Machine-learning estimates, not calculations

We ran ML-estimated hybrid DFT (HSE06) on the F_O-Mo_Ga complex in monoclinic Ga2O3 and found that its binding energy (energy cost of separating the pair) for F_O^• + Mo_Ga^•• → (F_O-Mo_Ga)^••• is -0.94 eV.
We ran surrogate hybrid DFT (HSE06) on the Ge_Zr-Be_i complex in ZrHfO4 in Pc, #7 (an ordered alloy) and found that its binding energy (energy cost of separating the pair) for Ge_Zr′′ + Be_i^• → (Ge_Zr-Be_i)′ is 1.34 eV.